Y-Mg-Zn-Pd compound YMgZn2Pd12 [I4]; ML-r2SCAN meta-GGA; transverse speed of sound: 1.96 km s⁻¹
LaPd2B5 (lanthanum palladium boride) [Immm]; ML-r2SCAN meta-GGA; transverse speed of sound: 3.60 km s⁻¹